Output of a DFT surrogate for possibly hypothetical materials:

the Ti2CCl2–ML BiOCl interface was studied in ML-r²SCAN+rVV10, where its unrelaxed separation energy per unit area equals 0.22 J/m^2.
Within ML-r²SCAN, orthorhombic Sr3YMg3BiRu2O12 (space group Pnnm) is found to have a static εr of 19.4.
Within ML-r²SCAN with hybrid band edges, amorphous Pr0.9Ca0.1O1.45 on 4H-SiC (remark: a learned potential made the glass; this method failed a lab check; 4f levels left out) is found to have a CBO (Pr0.9Ca0.1O1.45 relative to 4H-SiC) of -0.31 eV.
Within ML-r²SCAN+rVV10, a Pd (001)/C54-type TiSi2 (010) stack (remark: this method failed a lab check) is found to have a separation work of 4.50 J/m^2.
Within ML-r²SCAN, amorphous Si76Ir24 (remark: a learned potential made the glass) is found to have a ΔE_form of -0.12 eV atom⁻¹.
Within ML-r²SCAN+rVV10 with HSE06 band edges, a Hf (0001)/LaInO3 (010) stack is found to have a Schottky barrier height for electrons of 0.93 eV.
Mg5Bi2Sb8 (space group I4122) was studied in ML-r²SCAN+rVV10, where its E_f equals -0.21 eV atom⁻¹.
Within ML-r²SCAN, tetragonal TaFeSi3 (space group P-4m2) is found to have an E_f of -0.25 eV atom⁻¹.